Machine-learning estimates, not calculations

[ML-predicted HSE06 hybrid DFT] hafnon (HfSiO₄), pair made of lutetium on the hafnium site and rhenium on the hafnium site (Lu_{Hf}–Re_{Hf}): binding energy Eb (isolated defects minus complex) for Lu_{Hf}⁻ + Re_{Hf}⁻ ⇌ (Lu_{Hf}-Re_{Hf})²⁻ = -0.21 eV
[ML-estimated r2SCAN meta-GGA] SiC [P6₃mc, no. 186], interstitial titanium diffusion, 4H, q = +1: migration barrier = 2.92 eV
[ML-estimated r2SCAN meta-GGA] GeO2 [P3121], B migration by the interstitial mechanism, α-quartz, charge -1: migration barrier = 2.19 eV
[ML-HSE06 hybrid DFT] wurtzite AlN [P63mc], Sr on Al's site next to Zn on Al's site: binding energy Eb (isolated defects minus complex) for Sr_{Al}⁰ + Zn_{Al}⁰ ⇌ (Sr_{Al}-Zn_{Al})⁰ = 0.69 eV
[ML-estimated HSE06 hybrid DFT] hexagonal La₂O₃, pair made of bromine on the oxygen site and the iron interstitial (Br_{O}–Feᵢ) (remark: shallow levels aren't counted): E(5+/4+) - E_VBM = 0.79 eV
[ML-HSE06 hybrid DFT] alpha-Al₂O₃ [R3̄c, no. 167], pair made of tantalum on the aluminum site and the chromium interstitial (Ta_{Al}–Crᵢ): binding energy Eb (isolated defects minus complex) for EF at midgap = 0.01 eV
[ML-HSE06 hybrid DFT] monoclinic ZrO₂, pair made of aluminum on the zirconium site and oxygen on the zirconium site (Al_{Zr}–O_{Zr}) (remark: shallow levels aren't counted): E_CBM - E(2-/3-) = 1.74 eV
[ML-predicted HSE06 hybrid DFT] diamond cubic Si, pair made of the iron interstitial and the lithium interstitial (Feᵢ–Liᵢ) (remark: shallow levels aren't counted): E_CBM - E(2+/+) = 0.83 eV